Neural-network predictions for possibly hypothetical materials (not first-principles results):

Calculations on triclinic Al$_6$TeS$_{12}$ (P$\bar{1}$) with ML-r2SCAN yield an isotropic average of the lattice thermal conductivity tensor at 300 K without isotopic disorder (phonon Boltzmann equation, r2SCAN meta-GGA) of 3 W/(m K).